Machine-learning estimates, not calculations

## Mo-terminated Mo3Si(110) (A15 type) covered by Cd(0001)
ML-r2SCAN+rVV10 results
remark: this method has passed no lab check, and failed one on pairs that react
interface separation energy: 2.7 J/m^2

## P6/mmm HfB2(11-20)/P6_3/mmc K3P(10-10) stack
ML-r2SCAN+rVV10 results
remark: this method failed a lab check: work of separation
work of separation per unit area: 1.43 J/m^2

## RuAl(110) on C-ended Ti3AlC(111) (antiperovskite structure)
ML-r2SCAN+rVV10 results
remark: this method has passed no lab check, and failed one on pairs that react
interface separation energy: 4.58 J/m^2

## ZnO(11−20) (wurtzite type) covered by Cu(111)
ML-r2SCAN+rVV10 results
remark: this method failed a lab check: a work of adhesion's change between two substrates
interface separation energy: 1.41 J/m^2

## Im-3m V(111)/Fm-3m Co(111) stack
ML-r2SCAN+rVV10 results
work of separation per unit area: 4.68 J/m^2

## P6_3/mmc WSe2(0001)/C2/c CaGa4O7(20-1) stack
ML-r2SCAN+rVV10 results
work of separation per unit area: 0.32 J/m^2

## Fe(110) on TiSi(001) (FeB structure)
ML-r2SCAN+rVV10 results
remark: this method has passed no lab check, and failed one on pairs that react
interface separation energy: 3.95 J/m^2

## Ce(001) on VN(001) (rock salt structure)
ML-r2SCAN+rVV10 results
remark: this method has passed no lab check, and failed one on pairs that react
interface separation energy: 2.51 J/m^2